Properties predicted by machine learning for materials that may not exist (not simulated directly).

Calculations on 1L-WSi2N4 on an IrTe2 electrode with ML-r2SCAN+rVV10 with HSE06 band edges (remark: this method failed a lab check) yield a ΦBn of 2.0 eV.
Calculations on 1L-GaTe on a NiTe2 electrode with ML-r2SCAN+rVV10 with HSE06 band edges (remark: this method failed a lab check) yield a ΦBn of 0.9 eV.